# Surrogate-model predictions for real and hypothetical materials

| compound | space group | case | method | remark | result |
|---|---|---|---|---|---|
| CdBeSe2 | Pna21 | Fe on Be's site | ML-r2SCAN with HSE06 band edges | further charges may be stable | transition level above valence band (0/-1) 2.69 eV |
| GdRbS2(10-110) slab | R-3m | from the bulk band edges | ML-hybrid DFT (HSE06) | - | ionization potential 5.12 eV |
| Cd7MgO8(100) slab | F-43m | from the bulk band edges | ML-hybrid DFT (HSE06) | - | ionization potential 6.13 eV |
| iridium in gold at 800 K | - | - | ML-DFT (r2SCAN) | - | free energy of segregation to grain boundaries -0.06 eV |
| CdMgP4Sn2 | I-4 | - | ML-DFT (r2SCAN) | - | electron effective mass 0.123 m_e |
| film of BaMoO4(101) on WSe2(0001) | - | - | ML-r2SCAN+rVV10 with HSE06 band edges | - | valence offset (film less substrate) -1.76 eV |
| diamond(110) with a RhAs overlayer | - | - | ML-r2SCAN with HSE06 band edges | this method failed a lab check | electron barrier 4.15 eV |
| Ba3Mg4S | Cmmm | - | ML-DFT (r2SCAN) | - | resistivity at 300 K 67 μΩ cm |
| AlCuPtSc | F-43m | - | ML-DFT (r2SCAN) | - | plasma frequency 5.31 eV |
| film of CsAu(110) on Te2SO7(010) | - | - | ML-r2SCAN+rVV10 with HSE06 band edges | - | valence offset (film less substrate) 4.65 eV |
| 1L SnO/TaSe2 | - | - | ML-r2SCAN+rVV10 with HSE06 band edges | this method failed a lab check | electron barrier 3.06 eV |
| amorphous 38.9Ta2O5–51.4PbO–9.7SiO2 (mol%) | - | - | ML-r2SCAN with HSE06's shift | a learned potential made the glass; this method failed a lab check | estimated Tauc gap 4.20 eV |
| PoRb2Se4 | C2/m | - | ML-r2SCAN+rVV10 | - | hole mass 0.78 m_e |
| GeIn4SSnTe4 | P1 | - | ML-r2SCAN+rVV10 | - | static dielectric constant 20.0 |
| interface of β-Al1.25In0.5Ga0.25O3 with β-(Al0.75In0.25)2O3 on β-Al1.25In0.25Ga0.5O3(001) | - | - | an ML model of a dielectric-dependent hybrid with spin–orbit coupling | this method failed a lab check | electron barrier from the first layer into the second 0.39 eV |
| ScSi | Cmcm | (110) surface | ML-DFT (r2SCAN) | - | surface energy 1.68 J/m2 |
| Au6Ca12CdSn2Zn3 | P2 | - | ML-DFT (r2SCAN) | - | plasma frequency 2.78 eV |
| NdO6Sr2Ta | P21/c | - | ML-DFT (r2SCAN) | without LO-TO splitting | highest zone-center phonon 785 cm-1 |
| amorphous Ge21Ga8S71 | - | - | ML-r2SCAN+D3 | a learned potential made the glass | formation energy -0.27 eV/atom |
| amorphous 33.3Lu2O3–58.2ZnO–8.5Nb2O5 (mol%) | - | - | ML-r2SCAN with HSE06's shift | a learned potential made the glass; this method failed a lab check | estimated Tauc gap 4.07 eV |
| Cu3Sn2Ge3N6 | I-43m | Cu vacancy | ML-hybrid DFT (HSE06) | further charges may be stable | transition level above valence band (0/-1) 0.09 eV |
| amorphous 87SnO2–13GeO2 (mol%) | - | - | ML-r2SCAN+rVV10 | a learned potential made the glass | Young's modulus 119 GPa |
| Ba2Bi2O5(011)/tetragonal BaTiO3(100) interface, lattice match 4 | - | - | ML-r2SCAN+rVV10 | this method failed a lab check | work of separation 1.50 J/m² |
| AlGaN2(0001) with a Pt2Sn3 overlayer | - | - | ML-r2SCAN with HSE06 band edges | this method failed a lab check | electron barrier 1.69 eV |
| a-As53Si9Sb5Se33 | - | - | ML-r2SCAN+rVV10 | a learned potential made the glass | formation energy -0.04 eV/atom |
| bcc Hf | - | dilute Mg solute | ML-DFT (r2SCAN) | - | heat of solution from its element 0.37 eV |
| K3O7Si2Tb | P63/mcm | - | ML-hybrid DFT (HSE06) | 4f levels left out | estimated band gap 5.33 eV |
| In4O10Pb3Sr(110) slab | P1 | - | ML-r2SCAN+rVV10 | - | surface energy 0.96 J/m2 |
| As7S2Tb21Te15 | C2/m | - | ML-DFT (r2SCAN) | - | resistivity at 300 K 38.1 μΩ cm |
| amorphous 46.8Bi2O3–38.7ZrO2–14.5Nb2O5 (mol%) | - | - | ML-r2SCAN with HSE06's shift | a learned potential made the glass; this method failed a lab check | estimated Tauc gap 3.56 eV |
| AgBi2 | I41/amd | Bi and Ag on each other's sites, charge: 0 | ML-DFT (r2SCAN) | - | energy to exchange two nearby atoms 0.85 eV |
| Cu3La8O16Zn(0001) slab | R3 | from the bulk band edges | ML-hybrid DFT (HSE06) | - | ionization potential 5.44 eV |